Estimates, from a fitted model

ML-estimated band gap [electron volts]
La₂Sn₂Se₇ | 0.90
Cs₃Sb₀.₄₈Sc₁.₅₂Cl₉ | 3.96
K₁.₈₅Cs₀.₁₅Sm₂Sb₂O₉ | 4.06
O₂P₀.₀₁Sn₀.₉₉ | 3.86
strontium bromide iodide | 5.54
BaCu(BrO3)4 | 2.74
NaB₀.₁₇Te₁.₈₃O₆ | 2.64
Zn₃CuO₄ (P6₃mc) | 2.58
Al₂Cd₆Hg₂Te₁₂Zn | 1.31
AgAsS₃ | 2.04
AsSe₂ | 1.66
Li₂Ga₂GeSe₆ | 2.61
Fe(ClO₃)₃ | 3.00
La₃Si₂Te₈Cl (C2/c) | 1.24
Ca2Sn0.4C0.6O4 | 5.19
Li₅.₇₅K₀.₂₅AsO₅I | 4.96
CdTl2SnSe4 | 1.21
SrMo2O6 | 1.54
BaLiN | 1.24
NaFeAu₃C₆N₆ | 3.14
BeAl₁.₉₅Fe₀.₀₅O₄ | 5.95
RbNdHgSe₃ | 2.36
MnZr0.75Ti0.25N2 | 1.43
Ge₂NBr₅ (P2₁/c) | 3.82